# Learned estimates of DFT results for materials that may not exist (not simulated directly)

crystal	space group	method	spacing of the two lowest CBs [eV]
Cu₄Pd₃Pt₃O₁₆	P1̄, triclinic	ML-r²SCAN	0.1
Mg₄Nb₂WO₁₂	R3̄, rhombohedral	ML-r²SCAN	0.1
Cu₂Mn₃Br₈	C2/m, monoclinic	ML-r2SCAN+rVV10	0.6
Li₆CaBr₈	Fm3̄m, cubic	ML-r2SCAN+rVV10	0.2
Na₂HfHgTeSe₃S₃	P1, triclinic	ML-r²SCAN	0.3
AcUPO₂	Cmcm, orthorhombic	ML-r²SCAN	0.1
Cs₂MnSe₂	P4₂/m, tetragonal	ML-r2SCAN+rVV10	0.1
C18H19ClO2	P21	ML-r2SCAN+rVV10	0.0